Machine-learning estimates

With ML-r2SCAN with HSE06's shift, we obtain for Hf₀.₂₁Te₀.₇₉ glass (remark: a learned potential made the glass; this method failed a lab check) an estimated Tauc gap of 0.96 eV. With ML-r2SCAN with HSE06's shift, we obtain for Ge₀.₂As₀.₂₄Te₀.₃₇Se₀.₁₉ glass (remark: a learned potential made the glass; this method failed a lab check) an estimated Tauc gap of 0.84 eV. With ML-r2SCAN with HSE06's shift, we obtain for Y₀.₄Ta₀.₂₇Al₀.₂₇Sc₀.₀₆O₁.₇₇ glass (remark: a learned potential made the glass; this method failed a lab check) an estimated Tauc gap of 5.13 eV. With ML-r2SCAN with HSE06's shift, we obtain for amorphous Zr65Si22Ti13 oxide (remark: a learned potential made the glass; this method failed a lab check) an estimated Tauc gap of 4.55 eV. Calculations on silicon tungsten oxynitride glass (W/(Si+W) = 0.06, N/(N+O) = 0.82) with ML-r2SCAN with HSE06's shift (remark: a learned potential made the glass; this method failed a lab check) yield an estimated Tauc gap of 3.83 eV. Calculations on silicon phosphorus boron oxynitride glass (P/(Si+P+B) = 0.19, B/(Si+P+B) = 0.18, N/(N+O) = 0.32) with ML-r2SCAN with HSE06's shift (remark: a learned potential made the glass; this method failed a lab check) yield an estimated Tauc gap of 5.49 eV. With ML-r2SCAN with HSE06's shift, we obtain for amorphous S38Sb34Te28 (remark: a learned potential made the glass; this method failed a lab check) an estimated Tauc gap of 1.04 eV. Calculations on tantalum zirconium hafnium tin oxynitride glass (Zr/(Ta+Zr+Hf+Sn) = 0.25, Hf/(Ta+Zr+Hf+Sn) = 0.22, Sn/(Ta+Zr+Hf+Sn) = 0.2, N/(N+O) = 0.5) with ML-r2SCAN with HSE06's shift (remark: a learned potential made the glass; this method failed a lab check) yield an estimated Tauc gap of 2.93 eV.